Surrogate-model predictions

La$_3$InPuS$_7$ in P1 by ML-r2SCAN -> phonon free energy at 1000 K -410 meV per atom
K2ZnS2 in Ibam by ML-r2SCAN -> phonon free energy at 1000 K -419 meV per atom